crystal	theory	remark	work of separation W_sep [J/m^2]
Sr₂NBr(0001) (R3̄m) deposited on ZnS(111)A (F4̄3m)	ML-r2SCAN+rVV10	this method failed a lab check	0.51